Estimates from a network trained on simulations.

- interface between crystalline IrZrN₂ and a-ZrO₂: ML-r²SCAN (remark: a learned potential made the glass) work of separation W_sep without relaxation 2.33 J/m2
- interface between crystalline MoAlN₂ and a-Al₂O₃: ML-r²SCAN (remark: a learned potential made the glass) work of separation W_sep without relaxation 2.02 J/m2
- interface between largely disordered Ir₃Y and a-Al₂O₃, with 7 interfacial O atoms per nm²: ML-r²SCAN (remark: a learned potential made the glass) work of separation W_sep without relaxation 2.99 J/m2
- interface between Ti₃Pd and a-HfSiO₄, with 7 interfacial O atoms per nm²: ML-r²SCAN (remark: a learned potential made the glass) work of separation W_sep without relaxation 2.30 J/m2
- interface between Ag₃In and a-SiO₂: ML-r²SCAN (remark: a learned potential made the glass) work of separation W_sep without relaxation 0.09 J/m2
- interface between Ti₃Ir and a-ZrO₂, with 2 interfacial O atoms per nm²: ML-r²SCAN (remark: a learned potential made the glass) work of separation W_sep without relaxation 4.40 J/m2
- interface between PbZr and a-Al₂O₃: ML-r²SCAN (remark: a learned potential made the glass) work of separation W_sep without relaxation 0.66 J/m2
- interface between largely disordered LuNb and a-Al₂O₃: ML-r²SCAN (remark: a learned potential made the glass) work of separation W_sep without relaxation 4.42 J/m2
- interface between PbZr and a-SiO₂: ML-r²SCAN (remark: a learned potential made the glass) work of separation W_sep without relaxation 0.19 J/m2
- interface between AlPd and a-HfO₂, with 7 interfacial O atoms per nm²: ML-r²SCAN (remark: a learned potential made the glass) work of separation W_sep without relaxation 4.00 J/m2
- interface between crystalline W₃Ni and a-HfSiO₄: ML-r²SCAN (remark: a learned potential made the glass) work of separation W_sep without relaxation 1.89 J/m2
- interface between crystalline Ta₃NbC₄ and a-ZrO₂: ML-r²SCAN (remark: a learned potential made the glass) work of separation W_sep without relaxation 2.01 J/m2
- Cr3Ta on amorphous SiO2: ML-r²SCAN (remark: a learned potential made the glass) work of separation W_sep without relaxation 2.07 J/m2
- interface between Rh₃Y and a-HfSiO₄: ML-r²SCAN (remark: a learned potential made the glass) work of separation W_sep without relaxation 1.87 J/m2
- crystalline Co on amorphous HfO2 with 7 O/nm² between them: ML-r²SCAN (remark: a learned potential made the glass) work of separation W_sep without relaxation 2.30 J/m2
- NiAu on amorphous HfSiO4: ML-r²SCAN (remark: a learned potential made the glass) work of separation W_sep without relaxation 0.42 J/m2
- crystalline Ir3Au on amorphous Al2O3: ML-r²SCAN (remark: a learned potential made the glass) work of separation W_sep without relaxation 1.06 J/m2
- interface between Co₃Mo and a-HfSiO₄: ML-r²SCAN (remark: a learned potential made the glass) work of separation W_sep without relaxation 1.31 J/m2
- interface between Ta₃Ru and a-HfSiO₄: ML-r²SCAN (remark: a learned potential made the glass) work of separation W_sep without relaxation 2.16 J/m2
- interface between RhV and a-Al₂O₃: ML-r²SCAN (remark: a learned potential made the glass) work of separation W_sep without relaxation 2.15 J/m2
- interface between crystalline Ta₃WC₄ and a-HfO₂, with 7 interfacial O atoms per nm²: ML-r²SCAN (remark: a learned potential made the glass) work of separation W_sep without relaxation 2.58 J/m2
- Pt3Ba on amorphous HfO2: ML-r²SCAN (remark: a learned potential made the glass) work of separation W_sep without relaxation 1.78 J/m2
- interface between crystalline Hf₃IrN₄ and a-ZrO₂: ML-r²SCAN (remark: a learned potential made the glass) work of separation W_sep without relaxation 2.25 J/m2
- interface between largely disordered CaCd and a-Al₂O₃: ML-r²SCAN (remark: a learned potential made the glass) work of separation W_sep without relaxation 2.82 J/m2